Estimates, from a fitted model

Columns: ML-estimated Debye temperature [kelvin]; ML-estimated atomic volume [Å³ per atom]; ML-estimated enthalpy of formation [eV/at.]; ML-estimated total thermal conductivity [W/(m K)]
Pb2W2Hf3Mn2 is 250 18.45 -0.13 5.0
SnPd4Lu is 230 17.02 -0.79 14
YbNiSi1.94Ge0.06 is 370 15.97 -0.73 20
Ni5Ga6Se12S2 is 230 20.9 -0.64 3.8
TaSi2Au2 is 250 16.07 -0.21 18
LaCu0.97Sb1.2P0.8 is 260 22.5 -0.9 15
NbOS0.16Br1.84 is 200 23.2 -1.7 1.4
BiCr0.47Mn0.53O3 is 340 12.17 -1.7 1.8
Pb0.01Sn0.49Bi0.15Sb1.35Se3 is 180 27.0 -0.31 0.64
MgSn3Ba is 200 30.5 -0.50 7.5
Nb0.06Mo0.94B2 is 780 8.66 -0.44 66
La3ClO8 is 340 14.96 -2.7 2.3
ZnLa2Li6GeAs6 is 330 20.0 -0.9 2.1
LaCsTe4 is 160 38.9 -1.2 0.8
La4Sb2Si is 210 31.2 -1.1 1.0
Rh20Sn3Al3La4 is 290 16.73 -0.63 13
Pb2MnB2Rh5 [P4/mbm, No. 127] is 270 14.17 -0.32 13
K2SnAs2 is 180 33.0 -0.48 1.3
TmGe2Ru3 is 340 15.91 -0.53 9
Ta5P4Ni4 is 400 13.27 -0.79 9
RhNiEu3O6 is 330 13.05 -2.5 2.6
HfLiPN is 400 13.89 -1.3 6.0
Si5Pt [I4/mcm, No. 140] is 450 16.05 -0.23 14
CeSiNi is 270 19.26 -0.76 4.4
Nb0.92Zr0.08 is 250 18.45 -0.03 23
SmCoSi3 is 460 16.06 -0.65 21
Co1.3Pt0.7 is 350 12.65 -0.10 78
Ir5Al2Tm is 300 15.10 -0.76 15
NiTiK4P7 is 290 24.5 -0.65 1.7
MgMn2Sr2As2O2 is 280 18.31 -1.8 2.6
As15La6Zn is 270 24.0 -1.0 1.6
TaPbO2 is 220 15.68 -2.0 19